Task: estimate the ML-r2SCAN meta-GGA result for tetragonal La-Mg-Be compound La5MgBe4 (#123).
Answer: absorption cross section per unit volume of a small sphere in water from 400 to 700 nm 18.5 μm²/μm³

Task: estimate the ML-r2SCAN meta-GGA result for YPt4Ga2Al (R-3m).
Answer: first (lowest) plasmon energy 15.9 eV